compound & space group & case & method & remark & result \\
\hline
melt-quenched amorphous Si$_{0.6}$Zr$_{0.16}$Al$_{0.12}$P$_{0.12}$O$_{0.598}$N$_{0.935}$ & - & - & ML-r2SCAN with HSE06's shift & a learned potential made the glass; this method failed a lab check & real part of the refractive index at 633 nm 2.001 \\
SiSe2 & P21/c & C on Se's site & ML-r2SCAN+rVV10 with HSE06 band edges & further charges may be stable & (0/-1) acceptor level below the conduction band 1.73 eV \\
tetragonal ZrScIn & I4/mmm, #139 & - & ML-r2SCAN meta-GGA & - & rms band velocity at the Fermi level 3.36 ×10⁵ m/s \\
HfPd2Ag & P4/mmm & - & ML-r2SCAN meta-GGA & - & interband part of Im ε(ω) at a photon energy of 0.5 eV 8.8 \\
orthorhombic Ca$_3$Hf$_2$O$_7$ & Cmc2$_1$, #36 & - & ML-r2SCAN meta-GGA & - & maximum piezoelectric strain constant in shear 6.9 pC/N \\
cubic Hf$_6$Pt$_{16}$Si$_7$ & Fm$\bar{3}$m, #225 & - & ML-r2SCAN meta-GGA & - & reflectance at the dip minimum 45.7 % \\
Sc5NiZn4 & P4/mmm & - & ML-r2SCAN meta-GGA & - & interband part of Im ε(ω) at a photon energy of 5 eV 7.62 \\
CeRhCd & P-62m & - & ML-r2SCAN meta-GGA & - & interband part of Im ε(ω) at a photon energy of 5 eV 6.39 \\